1. Sc2WO6 (space group P321): ML-r²SCAN largest longitudinal piezoelectric charge coefficient 2.2 pC/N
2. K2BaCaSb2 (space group Pmc21): ML-r²SCAN+rVV10 largest phonon frequency in the Brillouin zone 200 cm-1
3. Sc6Ge2C (space group No. 14): ML-r²SCAN optical reflectivity R at 450 nm 43.1 %
4. La2Mn3Al2 (space group No. 160): ML-r²SCAN imaginary dielectric function ε2 (interband only) at 5 eV 6.91